Output of a DFT surrogate for real and hypothetical materials:

Within ML-r²SCAN with hybrid band edges, amorphous La0.7Ba0.3O1.16N0.13 on 4H-SiC (remark: a learned potential made the glass; this method failed a lab check) is found to have a conduction-edge offset (La0.7Ba0.3O1.16N0.13 minus 4H-SiC) of -0.31 eV. the interface between Zr0.6Al0.4O1.8 and InAs was studied in ML-r²SCAN with hybrid band edges (remark: a learned potential made the glass; this method failed a lab check), where its conduction-edge offset (Zr0.6Al0.4O1.8 minus InAs) equals 3.21 eV. the interface between La0.8Hf0.2O1.37N0.15 and GaN was studied in ML-r²SCAN with hybrid band edges (remark: a learned potential made the glass; this method failed a lab check), where its conduction-edge offset (La0.8Hf0.2O1.37N0.15 minus GaN) equals 1.49 eV. the interface between Al0.9Si0.1O1.55 and 4H-SiC was studied in ML-r²SCAN with hybrid band edges (remark: a learned potential made the glass; this method failed a lab check), where its conduction-edge offset (Al0.9Si0.1O1.55 minus 4H-SiC) equals 1.12 eV. Within ML-r²SCAN with hybrid band edges, the interface between Pr0.7Ti0.3ON0.43 and GaN (remark: a learned potential made the glass; this method failed a lab check; 4f levels left out) is found to have a conduction-edge offset (Pr0.7Ti0.3O1N0.43 minus GaN) of 1.01 eV. the interface between Ga0.6Sc0.4O1.5 and GaN was studied in ML-r²SCAN with hybrid band edges (remark: a learned potential made the glass; this method failed a lab check), where its conduction-edge offset (Ga0.6Sc0.4O1.5 minus GaN) equals 1.00 eV. Within ML-r²SCAN with hybrid band edges, the interface between NdO1.29N0.14 and 4H-SiC (remark: a learned potential made the glass; this method failed a lab check; 4f levels left out) is found to have a conduction-edge offset (Nd1O1.29N0.14 minus 4H-SiC) of -0.24 eV. the interface between Si0.5Y0.5O1.5N0.17 and InGaAs2 was studied in ML-r²SCAN with hybrid band edges (remark: a learned potential made the glass; this method failed a lab check), where its conduction-edge offset (Si0.5Y0.5O1.5N0.17 minus InGaAs2) equals 3.39 eV. Within ML-r²SCAN with hybrid band edges, the interface between Hf0.9Mg0.1O1.16N0.5 and Si (remark: a learned potential made the glass; this method failed a lab check) is found to have a conduction-edge offset (Hf0.9Mg0.1O1.16N0.5 minus Si) of 1.06 eV. amorphous Si0.9Al0.1O1.19N0.51 on Ge was studied in ML-r²SCAN with hybrid band edges (remark: a learned potential made the glass; this method failed a lab check), where its conduction-edge offset (Si0.9Al0.1O1.19N0.51 minus Ge) equals 3.78 eV. the interface between Dy2O3 and Si was studied in ML-r²SCAN with hybrid band edges (remark: a learned potential made the glass; this method failed a lab check; 4f levels left out), where its conduction-edge offset (Dy2O3 minus Si) equals 1.46 eV. amorphous Si0.6B0.4O1.8 on Ga2AsP was studied in ML-r²SCAN with hybrid band edges (remark: a learned potential made the glass; this method failed a lab check), where its conduction-edge offset (Si0.6B0.4O1.8 minus Ga2AsP) equals 3.77 eV. the interface between Ga0.8Ti0.2O0.97N0.42 and 4H-SiC was studied in ML-r²SCAN with hybrid band edges (remark: a learned potential made the glass; this method failed a lab check), where its conduction-edge offset (Ga0.8Ti0.2O0.97N0.42 minus 4H-SiC) equals -0.64 eV. Within ML-r²SCAN with hybrid band edges, amorphous Hf0.9Al0.1O1.95 on SiGe (remark: a learned potential made the glass; this method failed a lab check) is found to have a conduction-edge offset (Hf0.9Al0.1O1.95 minus SiGe) of 2.08 eV. the interface between Lu0.9Si0.1O1.55 and Si was studied in ML-r²SCAN with hybrid band edges (remark: a learned potential made the glass; this method failed a lab check), where its conduction-edge offset (Lu0.9Si0.1O1.55 minus Si) equals 1.80 eV. the interface between Sc0.5Zr0.5O1.27N0.32 and GaN was studied in ML-r²SCAN with hybrid band edges (remark: a learned potential made the glass; this method failed a lab check), where its conduction-edge offset (Sc0.5Zr0.5O1.27N0.32 minus GaN) equals 1.04 eV.